Q: What does ML-r2SCAN+rVV10 give for BaAc2GeSe2 (space group P63/mmc)?
A: The K0 is 51.1 GPa.

Task: estimate the ML-r²SCAN result for La6Y3AsIr2O19 (space group P-1).
Answer: K0 152 GPa

Q: What does ML-r²SCAN give for ZrTiAl4 (space group F-43m)?
A: The K0 is 120 GPa.

Q: What does ML-r²SCAN give for Pb(SeH)I (space group P63mc)?
A: The K0 is 17.7 GPa.

Q: What does ML-r²SCAN give for K3PdO2 (space group Pnnm)?
A: The K0 is 31.8 GPa.

Task: estimate the ML-r2SCAN+U+rVV10 result for La4Cu3WO12 (space group P21/c).
Answer: K0 139 GPa

Q: What does ML-r²SCAN give for LaCu3Zn (space group I4mm)?
A: The K0 is 88 GPa.

Q: What does ML-r2SCAN+rVV10 give for NaYCr3As5 (space group Pmmn)?
A: The K0 is 60 GPa.

Task: estimate the ML-GGA-PBEsol result for Te3Os4Ru2C3 (space group C2).
Answer: K0 158 GPa

Q: What does ML-r2SCAN+rVV10 give for CsAgSiTe3 (space group Cmcm)?
A: The K0 is 17.7 GPa.

Q: What does ML-r²SCAN give for Ru3Nb13Te14 (space group Pm-3m)?
A: The K0 is 62 GPa.

Task: estimate the ML-r²SCAN result for TlCeSiS4 (space group P212121).
Answer: K0 30.4 GPa

Task: estimate the ML-r²SCAN result for ScGa4Al5 (space group Pmmm).
Answer: K0 81 GPa

Q: What does ML-r²SCAN give for Zr2AuZn6 (space group P-3m1)?
A: The K0 is 116 GPa.

Q: What does ML-r²SCAN give for Mn2Zr3As (space group R-3m)?
A: The K0 is 96 GPa.

Task: estimate the ML-r2SCAN+rVV10 result for Cs7Y2SbTe2Se3 (space group P23).
Answer: K0 15.8 GPa

Task: estimate the ML-r2SCAN+rVV10 result for CoMnTe2 (space group P-4m2).
Answer: K0 23.9 GPa

Task: estimate the ML-GGA-PBEsol result for CaZr2In2Si5SnRu (space group C2/c).
Answer: K0 102 GPa

Q: What does ML-r2SCAN+rVV10 give for Rb3K4O2I3 (space group Pmm2)?
A: The K0 is 16.7 GPa.

Task: estimate the ML-r²SCAN result for YNi2Ge (space group R-3m).
Answer: K0 116 GPa

Q: What does ML-r²SCAN give for Sm3In2Si6B (space group P63mc)?
A: The K0 is 84 GPa.

Task: estimate the ML-r²SCAN result for Ca3RuSi3 (space group Cmcm).
Answer: K0 69 GPa

Task: estimate the ML-r²SCAN result for Ge3Sb5P (space group I4/mmm).
Answer: K0 56 GPa

Task: estimate the ML-r²SCAN result for Pt2GaGe2 (space group P63/mmc).
Answer: K0 140 GPa

Task: estimate the ML-r²SCAN result for Lu2CdHgS5 (space group Pbcm).
Answer: K0 66 GPa

Q: What does ML-r²SCAN give for CaZrO2 (space group P63/mmc)?
A: The K0 is 167 GPa.

Task: estimate the ML-r2SCAN+rVV10 result for CuAgCN3O7 (space group P-1).
Answer: K0 32.7 GPa

Task: estimate the ML-r²SCAN result for Ga4Ge5Ru6N10 (space group I4/mmm).
Answer: K0 242 GPa

Q: What does ML-r²SCAN give for La3Ga4Sn4 (space group Immm)?
A: The K0 is 59 GPa.

Q: What does ML-r2SCAN+rVV10 give for CsYTe2 (space group R-3m)?
A: The K0 is 31.6 GPa.

Q: What does ML-r²SCAN give for Y4SeS3 (space group P63/mmc)?
A: The K0 is 93 GPa.

Task: estimate the ML-r²SCAN result for TbZnAsO (space group Pmm2).
Answer: K0 88 GPa